Surrogate-model predictions

Compound, Method, Remark, Work of separation [J/m2]
niobium carbide (100)/AgYTe2(100) interface, ML-r2SCAN+rVV10, this method failed a lab check: work of separation, 0.47
hexagonal gallium nitride (11-20)/zirconium trisulfide (001) interface, ML-r2SCAN+rVV10, -, 0.33